Estimated by a model fitted to DFT

Calculations on interstitial Cu with charge +2 in ZnO (wurtzite) with ML-r2SCAN yield a diffusion barrier of 0.5 eV.
With ML-predicted HSE06, we obtain for the As interstitial, q = +5 in fluorite CaF2 a rate-limiting migration barrier of 2.56 eV.
Calculations on the Sc interstitial, q = +3 in monoclinic HfO2 with ML-estimated r2SCAN yield an activation energy for migration of 2.43 eV.
Calculations on Co_i, q = +3 in Y2O3 (bixbyite) with ML-estimated r2SCAN yield a migration enthalpy of 1.67 eV.